Learned estimates of DFT results (not calculations)

[ML-r²SCAN] Ca2Cd4Te3O3 (space group P4/nmm): cohesive energy = 3.5 eV atom⁻¹
[ML-r²SCAN] Ti4Co2Al5 (space group P2/m): cohesive energy = 4.6 eV atom⁻¹
[ML-r²SCAN] Cs₂Na(CO₃)₂ (space group R3̄m): cohesive energy = 4.9 eV atom⁻¹
[ML-r2SCAN+rVV10] ScGaTe₂O (space group P3̄): cohesive energy = 4.6 eV atom⁻¹
[ML-r2SCAN+rVV10] Sc₂GeTe (space group R3̄m): cohesive energy = 4.9 eV atom⁻¹
[ML-r2SCAN+rVV10] Y₄TiFeAs₂Se₅ (space group Cmmm): cohesive energy = 5.3 eV atom⁻¹
[ML-r²SCAN] ZnSi₂ (space group I4/mcm): cohesive energy = 3.3 eV atom⁻¹
[ML-r²SCAN] Mg₁₅GeTi₁₆O₄₈ (space group P1): cohesive energy = 6.2 eV atom⁻¹